# Learned estimates of DFT results for materials that may not exist

With ML-hybrid DFT (HSE06), we obtain for Tm₂CdIn₅ (space group #123) (remark: 4f levels left out) an estimated band gap of 0.00 eV. Calculations on Cs₂BaSrF₆ (space group #47) with ML-hybrid DFT (HSE06) yield an estimated band gap of 7.99 eV. With ML-hybrid DFT (HSE06), we obtain for Al5BiP4 (space group Pna21) an estimated band gap of 1.52 eV. Calculations on SbAs₃O₆ (space group #166) with ML-hybrid DFT (HSE06) yield an estimated band gap of 4.61 eV. With ML-hybrid DFT (HSE06), we obtain for As₁₆O₄₁ (space group #1) an estimated band gap of 3.02 eV. With ML-hybrid DFT (HSE06), we obtain for CeTi₂Se₆ (space group #12) an estimated band gap of 0.67 eV. With ML-hybrid DFT (HSE06), we obtain for (NO₂)B₂F₇ (space group #5) an estimated band gap of 5.94 eV. With ML-hybrid DFT (HSE06), we obtain for LiPt₂S₃ (space group #186) an estimated band gap of 1.72 eV. With ML-hybrid DFT (HSE06), we obtain for AlPb₃O₆ (space group #12) an estimated band gap of 1.71 eV. With ML-hybrid DFT (HSE06), we obtain for Na₂Ba₆NF₁₁ (space group #164) an estimated band gap of 2.73 eV. Calculations on Li5MgNi2ScIrO10 (space group C2) with ML-hybrid DFT (HSE06) yield an estimated band gap of 1.59 eV. Calculations on K₃La₂NpCd₃Se₉ (space group #5) with ML-hybrid DFT (HSE06) yield an estimated band gap of 2.21 eV. Calculations on Ca5Zn3W2O14 (space group P1) with ML-GW (G₀W₀@r2SCAN) yield an estimated band gap of 4.60 eV. Calculations on CdSiSe₃ (space group #62) with ML-hybrid DFT (HSE06) yield an estimated band gap of 2.14 eV. Calculations on C₁₀H₁₀Cl₆Pa₂O₂U (space group #2) with ML-hybrid DFT (HSE06) yield an estimated band gap of 2.78 eV. Calculations on C₈H₉N₃O₂ (space group #2) with ML-hybrid DFT (HSE06) yield an estimated band gap of 3.67 eV. With ML-hybrid DFT (HSE06), we obtain for Cu₂NpH₈ (space group #121) an estimated band gap of 1.62 eV. Calculations on NbGeWO₆ (space group #109) with ML-GW (G₀W₀@HSE06) yield an estimated band gap of 1.19 eV. Calculations on RbGaTiO₄ (space group #80) with ML-hybrid DFT (HSE06) yield an estimated band gap of 5.85 eV. Calculations on C₁₃H₇F₄N (space group #56) with ML-hybrid DFT (HSE06) yield an estimated band gap of 3.85 eV. Calculations on Fr₂LiYBr₆ (space group #225) with ML-hybrid DFT (HSE06) yield an estimated band gap of 5.33 eV. With ML-hybrid DFT (HSE06), we obtain for Rb₂CuAgH₄ (space group #70) an estimated band gap of 2.62 eV. With ML-DD-r2SCANH with spin-orbit coupling, we obtain for Ce3Si3H4I2N2 (space group P21/m) an estimated band gap of 1.36 eV. Calculations on K₄ZnO₃ (space group #56) with ML-hybrid DFT (HSE06) yield an estimated band gap of 3.26 eV.